ML-DFT-r2SCAN predicts that Ba₈O₂Te₃ (C2/m) has a plasma frequency of 1.11 eV.
ML-r²SCAN+rVV10 gives monolayer TiS3 on RuAl(110) a unrelaxed work of separation of 3.17 J/m².
ML-DFT-r2SCAN gives a neutral magnesium-site vacancy (VMg) in Mg₃Mo₂Zn₁₈ intermetallic (Fd-3m) (in the magnesium-rich limit) a defect formation energy of 1.30 eV.
ML-DFT-r2SCAN gives Ti₂Al intermetallic (Pnma) a plasma frequency of 2.09 eV.
ML-r²SCAN+rVV10 with HSE06 band edges gives R-3m NaYS2(0001) on Pnnm FeAs2(001) a valence offset (film less substrate) of -0.86 eV.
ML-r²SCAN+rVV10 with HSE06 band edges predicts that a chlorine atom occupying a selenium lattice site (ClSe) in AgGaP₂Se₆ (P-31c) (in the growth regime where the defect forms most readily) (remark: further charges may be stable) has a formation energy with Fermi level in mid gap of 0.94 eV.
ML-r²SCAN+rVV10 gives ML BiOI supported on Au (111) a unrelaxed work of separation of 0.43 J/m².
ML-r²SCAN+rVV10 predicts that C₁₆H₈F₄I₂N₂O₂ (P-1) (remark: without LO-TO splitting) has a top optical phonon of 3017 cm-1.
ML-DFT-HSE06 gives a (110) slab of cadmium pyrovanadate (Cd₂V₂O₇) (Iba2) (from the bulk band edges) an ionization energy of 7.95 eV.
ML-r²SCAN with HSE06 band edges gives a carbon atom occupying a phosphorus lattice site (CP) in Ag₂AsHgP (Cmc2₁) (in the growth regime where the defect forms most readily) (remark: further charges may be stable) a formation energy with Fermi level in mid gap of 3.06 eV.
ML-DFT-HSE06 gives LiAc₂TaO₆ (lithium actinium tantalum oxide) (C2/c) a predicted band gap of 5.52 eV.
ML-r²SCAN+rVV10 predicts that Fm-3m SrO(100) on R-3m NaYS2(10-14) (remark: this method failed a lab check) has a work of separation of 0.81 J/m².
ML-DFT-r2SCAN gives Na2K2TcO4 (C2/m) a hole mass of 20.7 m_e.
ML-r²SCAN+rVV10 predicts that the Bi₂Te₂Se homobilayer (remark: this method failed a lab check) has a work of separation of 0.294 J/m².
ML-DFT-r2SCAN predicts that Tl₃Mg₂RuO₉ (thallium magnesium ruthenium oxide) (P2₁/c) has a hole mass of 4.3 m_e.
ML-DFT-HSE06 predicts that ClPSSe₃Zr (P-1) has an electronic permittivity of 5.33.
ML-r²SCAN and r²SCAN+rVV10 predicts that As₂Ge₂MgP₂Zn (I-4) has an electronic permittivity of 10.3.
ML-r²SCAN with HSE06 band edges predicts that Hf2Pd on Ge(001) (remark: this method failed a lab check) has an electron barrier of 0.44 eV.
ML-RPBE predicts that the (2-1-11) surface of V12Rh36B (P-31m) has an adsorption energy of H by RPBE of -0.63 eV.
ML-r²SCAN+rVV10 gives the Li (100) (Im-3m)/TaMoN (001) (P4/nmm) interface (remark: this method failed a lab check) a work of separation of 1.57 J/m².
ML-DFT-r2SCAN gives a-SiO₂/a-HfO₂ (oxide layer: 75% B + 25% Th) (remark: a learned potential made the glass; this method failed a lab check; the HfO2 is largely crystalline) a threshold shift of -0.261 V.
ML-r²SCAN with HSE06 band edges predicts that the MgAu–β-Ga₂O₃ (010) interface (remark: this method failed a lab check) has an electron barrier of 0.30 eV.
ML-r²SCAN+rVV10 predicts that TlGaI₃ (thallium gallium iodide) (P2₁/c) has a shear modulus of 5.6 GPa.
ML-DFT-r2SCAN predicts that a (110)-oriented Ag₂Cu₅GaSe₈Te₂ surface (I-4) has a surface energy of 0.30 J/m2.
ML-DFT-r2SCAN predicts that the (150) surface of MoY2Si6 (Cmcm) has a work function of 4.10 eV.
ML-DFT-r2SCAN predicts that the (01-12) surface of Sc7NiI12 (R-3) has an ionization energy of 4.05 eV.
ML-DFT-r2SCAN gives AsNiO₅V (Pnma) a hole mass of 9.9 m_e.
ML-DFT-r2SCAN gives Pr₂Sc₃₅Zn₂₁Ni₂₁ intermetallic (Cmcm) a phonon-limited resistivity at 300 K of 92 μΩ cm.
ML-DFT-HSE06 gives Cu₆InP₃ (copper indium phosphide) (R3m) a predicted band gap of 0.00 eV.
ML-DFT-HSE06 predicts that Ag₃F₁₈Sb₂ (P2₁/c) has an electronic permittivity of 2.65.
ML-DFT-r2SCAN predicts that the (201) surface of ScPtGa (Pnma) has a work function of 3.77 eV.
ML-r²SCAN+rVV10 predicts that the (01-12) surface of Ca6InO8 (R3) has a work function of 4.45 eV.